{"formula": "V₃B₄(001)/Ba₃As₂O₈(0001) interface", "xc": "ML-r²SCAN+rVV10", "remark": "this method failed a lab check", "ideal work of separation [J/m^2]": 0.90}
{"formula": "triberyllium dinitride", "sg": "R3m, No. 160", "case": "O_N defect", "xc": "ML-DFT-HSE06", "remark": "further charges may be stable", "(0/−) thermodynamic transition level above the valence band edge [eV]": 4.22}
{"formula": "amorphous Ge–Te–Se–S (42 at.% Ge, 25 at.% Te, 24 at.% Se and 9 at.% S)", "xc": "ML-r²SCAN+rVV10", "remark": "a learned potential made the glass", "elastic modulus (E) [GPa]": 24.7}
{"formula": "TiC(100)/MgSe(100) interface", "xc": "ML-r²SCAN+rVV10 with HSE06 band edges", "remark": "this method failed a lab check", "n-type barrier height [eV]": 1.58}
{"formula": "Ba₆Fe₂Si₄O₁₅", "sg": "P2/c, No. 13", "xc": "ML-DFT-r2SCAN", "hole mass [m_e]": 29.8}
{"formula": "In", "sg": "Fm-3m", "case": "dilute W solute", "xc": "ML-DFT-r2SCAN", "solution energy relative to the elemental solute [eV]": 3.06}
{"formula": "amorphous Ga–As–Te (17 at.% Ga, 15 at.% As and 68 at.% Te)", "xc": "ML-r²SCAN+D3", "remark": "a learned potential made the glass", "estimated bandgap without tail states [eV]": 0.98}
{"formula": "Ta₂Se–single-layer MoSSe (Se side down) interface", "xc": "ML-r²SCAN+rVV10 with HSE06 band edges", "remark": "this method failed a lab check", "n-type barrier height [eV]": 0.41}
{"formula": "Ni₅Mg₂Sb", "sg": "I4/mmm, No. 139", "case": "(101) face", "xc": "ML-RPBE", "RPBE-calculated hydrogen adsorption energy ΔE_H* [eV]": -0.75}
{"formula": "NiPt₂Se₆", "sg": "C2/m, No. 12", "xc": "ML-r²SCAN+rVV10", "remark": "without LO-TO splitting", "top zone-centre optical mode [cm⁻¹]": 272}
{"formula": "SrBiS₂F", "sg": "P4/nmm, No. 129", "xc": "ML-r²SCAN+rVV10", "remark": "without LO-TO splitting", "top zone-centre optical mode [cm⁻¹]": 369}
{"formula": "HfTiNb₆Te₄", "sg": "Pnnm, No. 58", "xc": "ML-DFT-PBEsol", "bulk modulus B_0 [GPa]": 102}
{"formula": "amorphous W–Ir–Fe (47 at.% W, 46 at.% Ir and 7 at.% Fe)", "xc": "ML-DFT-r2SCAN", "remark": "a learned potential made the glass; the modulus is about 15% above a fully relaxed glass's", "elastic modulus (E) [GPa]": 213}
{"formula": "R-3m Sr2NBr(0001) on Cmcm BaZnOS(110)", "xc": "ML-r²SCAN+rVV10 with HSE06 band edges", "VBO (film − the substrate) [eV]": -0.20}
{"formula": "β-Al₁.₂₅In₀.₅Ga₀.₂₅O₃/β-In₀.₅Al₀.₅GaO₃ heterojunction grown on β-In₀.₂₅Ga₁.₇₅O₃(010)", "xc": "an ML model of a dielectric-dependent hybrid+SOC", "remark": "this method failed a lab check", "VBO (first layer − the second layer) [eV]": -0.33}
{"formula": "Bi solute in Mo at 800 K", "xc": "ML-DFT-r2SCAN", "GB segregation free energy [eV]": -1.61}